Approximate values from a learned model for known or invented materials (not simulated directly)

crystal; symmetry; case; theory; surface energy [J/m²]
RaWO4; I41/a; (110) surface; ML-r2SCAN; 0.50
IrSn29N40; P1; (10-1) surface; ML-r2SCAN; 1.47
Ir₅Y₈Sr; C2/m, no. 12; (0 0 1) face; ML-r2SCAN; 0.76
Tl₆Se₂S; C2/m, no. 12; (2 0 -1) face; ML-r2SCAN+rVV10; 0.25